amorphous Si69Nb31 oxide; ML-r2SCAN+rVV10 (remark: a learned potential made the glass); mass density (ρ) 2.82 g cm⁻³
trigonal La2ON (P-3m1, no. 164), neutral N-site vacancy, μ_N at the N-rich limit; ML-r²SCAN; defect formation enthalpy ΔHf 4.20 eV
triclinic HfPbGe2O7 (P-1, no. 2); ML-r²SCAN; static dielectric constant ε0 21.6
trigonal gadolinium oxide (P-3m1, no. 164), (0001) slab, from the bulk band edges; ML-HSE; ionisation energy 6.93 eV
hexagonal TbK3Si2O7 (P6_3/mcm, no. 193); ML-r²SCAN (remark: 4f levels left out); estimated band gap 4.30 eV
tetragonal Ni4Co2Sc (I4/mmm, no. 139), Co vacancy (V_Co) diffusion, path: the easiest; ML-r2SCAN on a learned potential's paths; migration barrier 1.20 eV
triclinic ZnRb4S3 (P-1, no. 2); ML-r²SCAN; average electron effective mass 0.36 m₀
Cd(0001) bonded to Ni2B(101); ML-r2SCAN+rVV10 (remark: this method failed a lab check); W_sep 2.45 J/m2
Al0.125Ga0.875As0.5625P0.4375/GaAs heterojunction grown on InP(001); ML-HSE06 + SOC (remark: this method failed a lab check); band offset CBM(second layer) − CBM(first layer) -0.28 eV
bcc molybdenum, Ge at infinite dilution; ML-r²SCAN; E_sol relative to the pure solute element -0.04 eV
monoclinic ZrOSCl6 (P2_1/c, no. 14); ML-r2SCAN+rVV10; effective hole mass 10.5 m₀
amorphous copper-zirconium-boron (32 at.% Cu, 30 at.% Zr and 38 at.% B); ML-r²SCAN (remark: a learned potential made the glass); mass density (ρ) 6.76 g cm⁻³
orthorhombic Pd2LaAs2 (Cmc2_1, no. 36), (110) slab; ML-r2SCAN+rVV10; work function 3.79 eV
triclinic Pd5IrBiGa12Ca2 (P1, no. 1); ML-r²SCAN; E_form -0.51 eV atom⁻¹
triclinic Ga16Bi8SeS31 (P1, no. 1); ML-r²SCAN; static dielectric constant ε0 15.5
Rh3Te2 on top of Si(110), with interfacial Au; ML-r²SCAN; interfacial energy γ -0.69 J/m2